{"formula": "CuFeAsO6", "sg": "C2/c", "case": "(10-1) surface, from the bulk band edges", "xc": "ML-r2SCAN+U", "E_vac − E_CBM [eV]": 6.60}
{"formula": "boron phosphide (BP)", "sg": "No. 166", "case": "(0001) face, from the bulk band edges", "xc": "ML-r2SCAN meta-GGA", "E_vac − E_CBM [eV]": 4.80}
{"formula": "Mg2NH", "sg": "No. 166", "case": "(10-14) face, from the bulk band edges", "xc": "ML-r2SCAN meta-GGA", "E_vac − E_CBM [eV]": 1.34}
{"formula": "Ca2ZnN2", "sg": "I4/mmm", "case": "(101) surface, from the bulk band edges", "xc": "ML-HSE06 hybrid DFT", "E_vac − E_CBM [eV]": 0.81}
{"formula": "sodium thiophosphate (Na3PS4)", "sg": "No. 31", "case": "(110) face, from the bulk band edges", "xc": "ML-HSE06 hybrid DFT", "E_vac − E_CBM [eV]": 1.64}
{"formula": "PaAsS4", "sg": "No. 5", "case": "(100) face, from the bulk band edges", "xc": "ML-HSE06 hybrid DFT", "E_vac − E_CBM [eV]": 4.61}
{"formula": "PdSnF6", "sg": "R-3", "case": "(01-12) surface, from the bulk band edges", "xc": "ML-HSE06 hybrid DFT", "E_vac − E_CBM [eV]": 5.95}
{"formula": "Ra2Sc2O5", "sg": "No. 55", "case": "(100) face, from the bulk band edges", "xc": "ML-HSE06 hybrid DFT", "E_vac − E_CBM [eV]": 0.38}
{"formula": "Cu2OSiSe3S", "sg": "No. 8", "case": "(11-1) face, from the bulk band edges", "xc": "ML-HSE06 hybrid DFT", "E_vac − E_CBM [eV]": 4.50}
{"formula": "SrHfN2", "sg": "P4/nmm", "case": "(101) surface, from the bulk band edges", "xc": "ML-HSE06 hybrid DFT", "E_vac − E_CBM [eV]": 0.92}
{"formula": "Ga8As7P", "sg": "F-43m", "case": "(110) surface, from the bulk band edges", "xc": "ML-r2SCAN meta-GGA", "E_vac − E_CBM [eV]": 3.98}
{"formula": "AlCrF6", "sg": "No. 148", "case": "(21-31) face, from the bulk band edges", "xc": "ML-HSE06 hybrid DFT", "E_vac − E_CBM [eV]": 5.38}
{"formula": "NiZnSbF", "sg": "P4/nmm", "case": "(101) surface, from the bulk band edges", "xc": "ML-HSE06 hybrid DFT", "E_vac − E_CBM [eV]": 4.12}
{"formula": "Sc3CrO7", "sg": "No. 20", "case": "(110) face, from the bulk band edges", "xc": "ML-HSE06 hybrid DFT", "E_vac − E_CBM [eV]": 5.67}
{"formula": "VSe4", "sg": "No. 15", "case": "(10-1) face, from the bulk band edges", "xc": "ML-r2SCAN+rVV10", "E_vac − E_CBM [eV]": 4.21}
{"formula": "GaMnF4", "sg": "P21/c", "case": "(10-1) surface, from the bulk band edges", "xc": "ML-HSE06 hybrid DFT", "E_vac − E_CBM [eV]": 2.84}
{"formula": "Cs4W2OBr10", "sg": "I4/mmm", "case": "(114) surface, from the bulk band edges", "xc": "ML-HSE06 hybrid DFT", "E_vac − E_CBM [eV]": 4.02}
{"formula": "Na4ZrO4", "sg": "No. 2", "case": "(010) face, from the bulk band edges", "xc": "ML-r2SCAN meta-GGA", "E_vac − E_CBM [eV]": 1.00}
{"formula": "In2AlAs3", "sg": "No. 119", "case": "(110) face, from the bulk band edges", "xc": "ML-r2SCAN+rVV10", "E_vac − E_CBM [eV]": 4.37}
{"formula": "BaZn2N2", "sg": "No. 139", "case": "(110) face, from the bulk band edges", "xc": "ML-r2SCAN meta-GGA", "E_vac − E_CBM [eV]": 2.54}
{"formula": "potassium triborate (KB3O5)", "sg": "No. 19", "case": "(011) face, from the bulk band edges", "xc": "ML-r2SCAN meta-GGA", "E_vac − E_CBM [eV]": 0.75}
{"formula": "SnAs4Se7", "sg": "No. 164", "case": "(10-12) face, from the bulk band edges", "xc": "ML-HSE06 hybrid DFT", "E_vac − E_CBM [eV]": 4.36}
{"formula": "PS", "sg": "No. 14", "case": "(10-1) face, from the bulk band edges", "xc": "ML-r2SCAN+rVV10", "E_vac − E_CBM [eV]": 3.52}
{"formula": "Y2Ge2O7", "sg": "P21/c", "case": "(001) surface, from the bulk band edges", "xc": "ML-r2SCAN meta-GGA", "E_vac − E_CBM [eV]": 2.73}